ML estimates for real and hypothetical materials (not first-principles results)

[ML-revTPSS] Au₃In₉Sr₃NaBa₂ (Cmcm): predicted bandgap = 0.0 eV
[ML-r²SCAN+rVV10 with HSE06 band edges] ML SnSe₂/Rh(111) interface (remark: this method failed a lab check): Schottky barrier height for electrons = 0.1 eV
[ML-HSE] Mg₂SiO₄ (P3̄m1), Al_Si center (remark: further charges may be stable): (-/0) defect level above the top of the valence band = 1.2 eV
[ML-r²SCAN+rVV10 with HSE06 band edges] ML SnO/Rh(100) interface (remark: this method failed a lab check): Schottky barrier height for electrons = 2.1 eV
[ML-r²SCAN] ordered Cs₀.₇₅Rb₀.₂₅RaBiTeO₆ (P4̄2m): shear modulus μ = 62 GPa
[ML-r²SCAN+rVV10 with HSE06 band edges] rock-salt NdS(100) on orthorhombic Gd₃NbO₇(010) (remark: this method failed a lab check; 4f levels left out): Schottky barrier height for electrons = 0.6 eV
[ML-r²SCAN] amorphous SiO₂/HfO₂ stack with an oxide layer whose cations are 75% magnesium and 25% lithium (remark: a learned potential made the glass; this method failed a lab check; the HfO2 is largely crystalline): threshold voltage shift = -0.53 V
[ML-HSE] Al₂Ca₄Si₂O₁₁ (C2), Pd_Si center (remark: further charges may be stable): (0/+) defect level above the top of the valence band = 1.2 eV
[ML-HSE06 on a learned potential's paths] Ag₂CaO₄ (Pnna), vacancy-mediated O self-diffusion, ion charge: -2, path: the easiest: migration energy barrier = 1.2 eV
[ML-r²SCAN] La₁₅Ga₁₅B₄Ru₆ (101) surface (I4̄2m): workfunction = 3.0 eV
[ML-GGA-PBEsol] Na3NdV2O8 (P3): ε∞ = 3.5
[ML-r²SCAN+rVV10] AgYCaSe₂S (Cmcm) (remark: without LO-TO splitting): highest-frequency Γ mode without LO–TO splitting = 260 cm^-1
[ML-r²SCAN+rVV10] C₁₀H₉ClO₂S (P1̄): E_form = -0.2 eV atom⁻¹
[ML-r²SCAN+rVV10 with HSE06 band edges] orthorhombic V₃B₄(001) on cubic CdSe(110) (remark: this method failed a lab check): Schottky barrier height for electrons = -0.3 eV
[ML-r²SCAN] Pd₂Ga₃Zn₃ScLa₃ (P2₁): bulk modulus = 74 GPa
[ML-r²SCAN] α-PbO2-type ZnF₂: ε∞ = 2.5